Estimates, from a fitted model

Columns: ML-estimated shear modulus [gigapascals]; ML-estimated Debye temperature Θ_D [kelvins]; ML-estimated total thermal conductivity [W/(m K)]; ML-estimated tensile modulus [GPa]
Sm2CaAl2O7 109 600 3.26 260
CaFe(GeO3)2 49.3 450 3.68 123
Nb0.2Ta0.8C0.98 217 620 47.5 506
CrCoAu 69 310 19.4 181
TiVIn 54 330 6.5 141
Y0.05Ca0.95 8.6 230 86 20.6
SrTeWO7 43.6 350 2.48 114
TaAlGa2 93 420 12.0 221
Mg2O 49.2 620 59 122
Mg2Si0.79Ge0.14Sn0.06Sb0.01 (#225) 45.6 530 3.45 103
Zr2Al0.1Sn0.9C 82 420 24.7 203
RbAs3 (#140) 7.9 150 1.17 19.9
Mg0.99Cr0.01O2H2 37.3 580 15.3 89
SrPd4Si6 53 350 15.5 144
Cu2Ge 40.3 320 58 111
Li2Ge9B36S 107 800 16.5 248